Crystal, Symmetry, Case, Method, Migration barrier [eV]
orthorhombic GeRu2O5, Pmn2_1, "Ru diffusion via vacancies, path: the easiest", ML-r2SCAN+rVV10 on a learned potential's paths, 2.3
CdSe, P63mc, "Cd migration by the interstitial mechanism, charge: 2, path: the easiest", ML-HSE06 on a learned potential's paths, 0.5
orthorhombic Y2S3 (yttrium(III) sulfide), Pnma, "Y diffusion via vacancies, ion charge: 3, path: the easiest", ML-HSE06 on a learned potential's paths, 1.4
tetragonal Ag2BeSnS4, I-42m, "Sn diffusion via vacancies, ion charge: 1, path: the easiest", ML-r2SCAN on a learned potential's paths, 1.1
rhombohedral Li4Ca3O5, R-3m, "Ca diffusion via vacancies, ion charge: 2, path: the easiest", ML-HSE06 on a learned potential's paths, 1.5
hexagonal Cr2GaC (chromium gallium carbide), P6_3/mmc, "interstitial C (C_i) diffusion, path: the easiest", ML-r2SCAN on a learned potential's paths, 1.0
monoclinic KGdSiTe4, P2_1, "Si diffusion via vacancies, ion charge: 1, path: the easiest", ML-r2SCAN on a learned potential's paths, 1.0
Sr10Ni5O19, C2/m, "O migration by the interstitial mechanism, charge: 2, path: the easiest", ML-r2SCAN on a learned potential's paths, 1.3
cubic Cd4Hg28Te24Se7O, P-43m, "Hg diffusion via vacancies, ion charge: 2, path: the easiest", ML-HSE06 on a learned potential's paths, 0.9
tetragonal ScSbO4, I4_1/a, "Sc diffusion via vacancies, ion charge: 3, path: the easiest", ML-r2SCAN on a learned potential's paths, 2.9
YLu2AlO6, Ibca, "O migration by the vacancy mechanism, charge: -2, path: the easiest", ML-r2SCAN on a learned potential's paths, 0.9
Fe3NC, Pm-3m, "C migration by the vacancy mechanism, path: the easiest", ML-r2SCAN on a learned potential's paths, 2.3